Machine-learning estimates, not calculations

Sc$_5$Ge$_3$ (0001) (P6$_3$/mcm)/Ta$_3$AlC$_2$ (0001) (P6$_3$/mmc) junction; estimated r2SCAN+rVV10; work of separation per unit area: 3.6 J m⁻²
P63/mcm Nb5N6(0001) on P6/mmm HfB2(0001); estimated r2SCAN+rVV10; work of separation per unit area: 3.2 J m⁻²
Pnma TiSi(001) on Pnnm Zr2Se(110); estimated r2SCAN+rVV10; work of separation per unit area: 3.3 J m⁻²
Ru (0001)–HfO$_2$ (110) (polar orthorhombic hafnia structure) interface; estimated r2SCAN+rVV10 (remark: this method failed a lab check: a work of adhesion's change between two substrates); interface separation energy: 2 J m⁻²
Ag (111)–KBr (001) (rock salt type) interface; estimated r2SCAN+rVV10 (remark: this method failed a lab check: a work of adhesion's change between two substrates); interface separation energy: 0.4 J m⁻²
I4/mmm Ba3In2O6(001) on Pnma MoO3(100); estimated r2SCAN+rVV10; work of separation per unit area: 0.4 J m⁻²
OsSb$_2$ (010) (Pnnm)/CaI$_2$ (0001) (P$\bar{3}$m1) junction; estimated r2SCAN+rVV10; work of separation per unit area: 0.2 J m⁻²
Ga$_2$Te$_5$ (101) (I4/m)/NaLuS$_2$ (0001) (R$\bar{3}$m) junction; estimated r2SCAN+rVV10; work of separation per unit area: 0.3 J m⁻²
WB (112) (I4$_1$/amd)/KCl (100) (Fm$\bar{3}$m) junction; estimated r2SCAN+rVV10 (remark: this method failed a lab check: work of separation); work of separation per unit area: 0.6 J m⁻²
GaSe (0001) (P$\bar{6}$m2)/GdNbO$_4$ (110) (C2/c) junction; estimated r2SCAN+rVV10; work of separation per unit area: 0.4 J m⁻²
Ba$_2$PCl (01$\bar{1}$2) (R$\bar{3}$m)/Li$_2$Te (111) (Fm$\bar{3}$m) junction; estimated r2SCAN+rVV10; work of separation per unit area: 0.7 J m⁻²
Ta$_2$C (01$\bar{1}$1) (P$\bar{3}$m1)/Nb$_3$B$_2$ (110) (P4/mbm) junction; estimated r2SCAN+rVV10; work of separation per unit area: 4.3 J m⁻²